Estimates, from a fitted model

At ambient conditions the ML-estimated atomic volume of Ba3AgThS6 is 26 Å^3.
Th0.9Ce0.1Zn4 has an ML-estimated volume per atom of 19.2 Å³.